{"formula": "chromium diphosphide (CrP2)", "sg": "C2/m, #12", "xc": "ML-DFT (r2SCAN)", "phonon-limited resistivity at 300 K [μΩ cm]": 43.6}
{"formula": "ordered Zr0.75Ti0.25N", "sg": "P-3m1, #164", "xc": "ML-DFT (r2SCAN)", "phonon-limited resistivity at 300 K [μΩ cm]": 35.5}
{"formula": "Sb4Ta3", "sg": "P63/m, #176", "xc": "ML-DFT (r2SCAN)", "phonon-limited resistivity at 300 K [μΩ cm]": 146}
{"formula": "GaInS", "sg": "P21/c, #14", "xc": "ML-DFT (r2SCAN)", "phonon-limited resistivity at 300 K [μΩ cm]": 65}